Task: estimate the ML model of the study of adsorption in HSE06 (starting from r2SCAN's structures) result for a (301)-oriented surface of InRu₂Tb₂ (space group P4/mbm).
Answer: HSE06 adsorption energy of N -1.27 eV

Task: estimate the ML-RPBE result for the (01-12) surface of GeTa4S8 (space group R3m).
Answer: E_ads of CO (RPBE) -1.03 eV

Task: estimate the ML model of the study of adsorption in HSE06+D4 (starting from r2SCAN's structures) result for a (331)-oriented surface of AsInPt (space group F4̄3m).
Answer: adsorption energy ΔE_C calculated with HSE06+D4 3.93 eV

Q: What does ML-RPBE give for the (111) surface of Ge5Ag (space group P4mm)?
A: The DFT (RPBE) adsorption energy for H* is -0.16 eV.